Surrogate-model predictions

monoclinic hafnium dioxide, Cr in an interstitial position paired with an O vacancy | estimated HSE06 hybrid DFT | binding energy Eb for EF at the CBM (positive means attraction): 1.25 eV